Machine-learning estimates, not calculations

1. wurtzite gallium nitride, N interstitial neighboring substitutional Sc on the Ga site: ML-estimated HSE06 hybrid DFT binding energy (positive if they attract) (between neutral defects) 0.52 eV
2. 4H-SiC (space group P63mc), F on C's site next to Ga on C's site: ML-predicted HSE06 hybrid DFT (remark: shallow levels aren't counted) transition level above valence band (+1/0) 1.38 eV
3. m-hafnium oxide, interstitial Cr atom neighboring an interstitial Cr atom: ML-estimated HSE06 hybrid DFT binding energy (positive if they attract) (Cr_i(+1) + Cr_i(+2) → Cr_i–Cr_i(+3)) 0.11 eV
4. β-gallium oxide (space group C2/m, No. 12), O interstitial neighboring substitutional N on the O site: ML-predicted HSE06 hybrid DFT binding energy (positive if they attract) (N_O(+2) + O_i(+1) → N_O–O_i(+3)) 1.64 eV
5. monoclinic zirconia (space group P2₁/c, No. 14), substitutional W on the Zr site neighboring substitutional Lu on the Zr site: ML-HSE06 hybrid DFT binding energy (positive if they attract) (between neutral defects) 3.33 eV
6. alpha-Al2O3 (space group R-3c), Fe on Al's site next to Li on Al's site: estimated HSE06 hybrid DFT binding energy (positive if they attract) (Fe_Al(+2) + Li_Al(+1) → Fe_Al–Li_Al(+3)) -0.13 eV